Predictions of a model fitted to DFT for real and hypothetical materials (not first-principles results).

At the ML-r2SCAN+U level, Ba3CaMn2O8 (P4mm) (remark: without LO-TO splitting) shows a maximum zone-center phonon frequency (no LO-TO splitting) of 623 cm^-1.
According to ML-r²SCAN, PdMgO$_{3}$ (R3c) (remark: without LO-TO splitting) has a maximum zone-center phonon frequency (no LO-TO splitting) of 647 cm^-1.
At the ML-r²SCAN level, ordered Cd$_{0.5}$Zn$_{0.5}$As$_{2}$ (P2$_{1}$/c) (remark: without LO-TO splitting) shows a maximum zone-center phonon frequency (no LO-TO splitting) of 261 cm^-1.
At the ML-r²SCAN level, FeAlN2 (Pnc2) (remark: without LO-TO splitting) shows a maximum zone-center phonon frequency (no LO-TO splitting) of 762 cm^-1.
At the ML-r²SCAN level, RbGaAs2O7 (P-1) (remark: without LO-TO splitting) shows a maximum zone-center phonon frequency (no LO-TO splitting) of 969 cm^-1.
According to ML-r2SCAN+U, BiFe2VO6 (R3) (remark: without LO-TO splitting) has a maximum zone-center phonon frequency (no LO-TO splitting) of 651 cm^-1.
At the ML-r²SCAN level, Cd$_{2}$Ti$_{2}$Th$_{2}$Ca$_{4}$GeN$_{6}$ (Imm2) (remark: without LO-TO splitting) shows a maximum zone-center phonon frequency (no LO-TO splitting) of 673 cm^-1.
At the ML-r²SCAN level, TiN (Fm$\bar{3}$m) (remark: without LO-TO splitting) shows a maximum zone-center phonon frequency (no LO-TO splitting) of 504 cm^-1.
At the ML-r²SCAN level, AlGe$_{2}$ (Pnnm) (remark: without LO-TO splitting) shows a maximum zone-center phonon frequency (no LO-TO splitting) of 325 cm^-1.
According to ML-r2SCAN+rVV10, Ho$_{12}$YLa$_{3}$S$_{24}$ (P$\bar{1}$) (remark: without LO-TO splitting) has a maximum zone-center phonon frequency (no LO-TO splitting) of 341 cm^-1.
According to ML-r2SCAN+rVV10, Ta$_{3}$SCl$_{7}$ (Cm) (remark: without LO-TO splitting) has a maximum zone-center phonon frequency (no LO-TO splitting) of 446 cm^-1.
At the ML-r²SCAN level, TiSrTeO$_{5}$ (P1) (remark: without LO-TO splitting) shows a maximum zone-center phonon frequency (no LO-TO splitting) of 826 cm^-1.
At the ML-r2SCAN+rVV10 level, RuY$_{3}$Sb$_{4}$ (Pmc2$_{1}$) (remark: without LO-TO splitting) shows a maximum zone-center phonon frequency (no LO-TO splitting) of 211 cm^-1.
At the ML-r²SCAN level, Er3NiLa3Co2 (P-62m) (remark: without LO-TO splitting) shows a maximum zone-center phonon frequency (no LO-TO splitting) of 160 cm^-1.
At the ML-r²SCAN level, Ga$_{2}$Nb$_{2}$GeO$_{10}$ (P3$_{2}$21) (remark: without LO-TO splitting) shows a maximum zone-center phonon frequency (no LO-TO splitting) of 945 cm^-1.
At the ML-r²SCAN level, Bi$_{6}$Zr$_{5}$CO$_{17}$ (C2/m) (remark: without LO-TO splitting) shows a maximum zone-center phonon frequency (no LO-TO splitting) of 988 cm^-1.